- SiCN:H glass (47 at.% Si, 27 at.% C, 20 at.% N and 6 at.% H, 2.643 g/cm3): ML-r2SCAN+rVV10 (remark: a learned potential made the glass) Young's modulus 228 GPa
- amorphous Ta₀.₄₉Hf₀.₂₈Al₀.₂₃O₂.₁₃: ML-r2SCAN+rVV10 (remark: a learned potential made the glass) Young's modulus 114 GPa
- GaSeS glass (atomic ratio Ga:Se:S = 59:4:37): ML-r2SCAN+rVV10 (remark: a learned potential made the glass) Young's modulus 65 GPa
- La37.3Hf3.2O53.5N5.9 glass: ML-r2SCAN+rVV10 (remark: a learned potential made the glass) Young's modulus 78 GPa
- GeSbSeS glass (atomic ratio Ge:Sb:Se:S = 6:14:25:55): ML-r2SCAN+rVV10 (remark: a learned potential made the glass) Young's modulus 14.2 GPa
- Sn26.7Zr4.4In2.7O66.2 glass: ML-r2SCAN+rVV10 (remark: a learned potential made the glass) Young's modulus 129 GPa
- Ti23In5.8Zr5.5O65.7 glass: ML-r2SCAN+rVV10 (remark: a learned potential made the glass) Young's modulus 125 GPa
- Si37.9Ca3.3O18.2N40.6 glass: ML-r2SCAN+rVV10 (remark: a learned potential made the glass) Young's modulus 184 GPa
- amorphous As21Zn34Se45: ML-r2SCAN+rVV10 (remark: a learned potential made the glass) Young's modulus 32.9 GPa
- Al25.6Bi14.4O60 glass: ML-r2SCAN+rVV10 (remark: a learned potential made the glass) Young's modulus 91 GPa
- amorphous Fe63B32Y5: ML-r²SCAN (remark: a learned potential made the glass; the modulus is about 15% above a fully relaxed glass's) Young's modulus 182 GPa
- MgNbSe glass (atomic ratio Mg:Nb:Se = 56:28:16): ML-r2SCAN+rVV10 (remark: a learned potential made the glass) Young's modulus 64 GPa
- Sn14.8W11.2Ge3.6O70.4 glass: ML-r2SCAN+rVV10 (remark: a learned potential made the glass) Young's modulus 69 GPa
- non-crystalline TaNbPdB (atomic ratio Ta:Nb:Pd:B = 59:26:8:7): ML-r²SCAN (remark: a learned potential made the glass; the modulus is about 15% above a fully relaxed glass's) Young's modulus 137 GPa
- amorphous B74La26 oxide: ML-r2SCAN+rVV10 (remark: a learned potential made the glass) Young's modulus 62 GPa
- non-crystalline BaCoZrHf (atomic ratio Ba:Co:Zr:Hf = 37:30:19:14): ML-r²SCAN (remark: a learned potential made the glass; the modulus is about 15% above a fully relaxed glass's) Young's modulus 25.3 GPa
- amorphous Hf57Y29Al14 oxide: ML-r2SCAN+rVV10 (remark: a learned potential made the glass) Young's modulus 138 GPa
- amorphous Ti49P33Hf18 oxide: ML-r2SCAN+rVV10 (remark: a learned potential made the glass) Young's modulus 88 GPa
- SiC24 glass (2.289 g/cm3): ML-r2SCAN+rVV10 (remark: a learned potential made the glass) Young's modulus 270 GPa
- GeAsTe glass (atomic ratio Ge:As:Te = 19:31:50): ML-r2SCAN+rVV10 (remark: a learned potential made the glass) Young's modulus 21.7 GPa
- Ge23Ti6Hf3.3Te1O66.7 glass: ML-r2SCAN+rVV10 (remark: a learned potential made the glass) Young's modulus 57 GPa
- ZrB glass (atomic ratio Zr:B = 53:47): ML-r²SCAN (remark: a learned potential made the glass; the modulus is about 15% above a fully relaxed glass's) Young's modulus 158 GPa
- amorphous Mo69Mn31: ML-r²SCAN (remark: a learned potential made the glass; the modulus is about 15% above a fully relaxed glass's) Young's modulus 142 GPa
- B20.4Si7.6W6.6O65.5 glass: ML-r2SCAN+rVV10 (remark: a learned potential made the glass) Young's modulus 34.5 GPa